These calculated values have been blurred a little, so none is exact.

System: Fe migration by the interstitial mechanism in Si2N2O (Cmc21, orthorhombic, charge 0, unpaired electrons: 2); functional: approximate HSE06 hybrid DFT; migration energy barrier along the [0 0 1] direction: 0.25 eV.
Checked the approximate r²SCAN+rVV10 interface separation energy for Ge3N4(10-10)/rhombohedral MoS2(0001) and got about 0.62 J/m^2.
If you need the change in n-type Schottky barrier height for substitutional P on Ge site 3 of plane 5, with 3 Ge and 1 Si nearest neighbors, in sample 9 of an amorphous Ti0.50(Si,Ge)0.50 contact to Si0.5Ge0.5, approximate r²SCAN (Ansatz, on VASP's structure) gives about -0.8 eV.
The migration energy (Em) for three-dimensional transport for gold hopping between interstitial positions in zincblende BAs (singly positive), according to approximate r2SCAN meta-GGA, is about 0.8 eV.
For substitutional phosphorus on the tellurium site next to interstitial hydrogen (P_Te–H_i) in ZnTe, the Eb (positive if bound) for P_Te^{-1} + H_i^{-1} -> (P_Te-H_i)^{-2} expected from approximate r2SCAN meta-GGA is -0.2 eV.
Within approximate r²SCAN+rVV10 with HSE06 band edges, the ΔEc (Mg3BN3 relative to GeS) for Mg3BN3(10-12) on GeS(100) comes to -0.7 eV.
Q: What is the approximate HSE06 hybrid DFT (+4/+2) transition level above the valence band for substitutional fluorine on the carbon site next to substitutional nitrogen on the carbon site (FC–NC) in 4H-SiC (remark: F_C–N_C(+4) may not be converged)? A: about 0.65 eV.
Note that the approximate r²SCAN+rVV10 with HSE06 band edges ΔEc (MoSe2 relative to HfNCl) for MoSe2 on HfNCl is 0.42 eV.
With approximate r²SCAN (VASP, relaxed), the segregation energy relative to the bulk for As in a void on the film side of the a-Ti0.50Si0.50/Si interface (wide sample 2, site 3, coordinated by 1 Ti and 6 Si) is about -1.15 eV.
We report the approximate HSE06 hybrid DFT (+1/−1) transition level below the conduction band for substitutional fluorine on the oxygen site (FO) in ferroelectric orthorhombic HfO2 as about 0.32 eV.
Q: What is the approximate PBE0 (+6/+4) transition level above the valence band for substitutional aluminum on the zirconium site next to substitutional nitrogen on the oxygen site (AlZr–NO) in monoclinic ZrO2 (P2_1/c, No. 14) (remark: Al_Zr–N_O(+6) has rearranged away from the named sites; Al_Zr–N_O(+6) may not be converged; Al_Zr–N_O(+4) has rearranged away from the named sites)? A: about 1.52 eV.
With the approximate HSE06 hybrid DFT functional, the (+1/−1) transition level above the valence band for F on Te's site next to a vacancy of Cd in zinc-blende CdTe (F-43m) works out to about 0.25 eV.
According to approximate r²SCAN+rVV10 with HSE06 band edges, the ΔEc (CdCl2 relative to MoSi2N4) for the 2D heterostructure CdCl2/MoSi2N4 equals -0.58 eV.
[approximate r²SCAN+rVV10 with HSE06 band edges] The ΔEc (BaSiF6 relative to Na3OCl) for R-3m BaSiF6(10-10) on Pm-3m Na3OCl(100) is about 1.74 eV.
The short answer is that the approximate r2SCAN meta-GGA energy of the highest-lying transition state in which the impurity atom moves for the phosphorus–vacancy pair moving on the silicon sublattice in fluorite-type NiSi2 is about 1.32 eV.
The approximate HSE06 (Ansatz, unrelaxed) number for the segregation energy relative to the bulk of the boron impurity in a cavity of the amorphous Ti0.50Si0.50 overlayer at its contact with the silicon substrate (site 2, neighbouring 1 Ti and 2 Si, sample 4) is 0.54 eV.
